Learned estimates of DFT results for possibly hypothetical materials.

With ML-r2SCAN meta-GGA, we obtain for the CdMo/a-HfO2 interface, with 2 O/nm² at the interface (remark: a learned potential made the glass) an unrelaxed W_sep of 1.85 J/m².
With an ML model of a dielectric-dependent hybrid+SOC, we obtain for β-Al1.25Bi0.25Ga0.5O3/β-AlxIn1−xGaO3 (x = 0.75) (substrate: β-Ga2O3(001)) (remark: this method failed a lab check) a CBO (β-Al0.75In0.25GaO3 − β-Al1.25Bi0.25Ga0.5O3) of -0.25 eV.
Calculations on AlSrB3O7 in Cmme, orthorhombic with ML-r2SCAN meta-GGA yield an ε_s of 9.1.
Calculations on C4H6CoN3O3S in P-1, triclinic with ML-r²SCAN+rVV10 yield an electron band mass of 11.3 m0.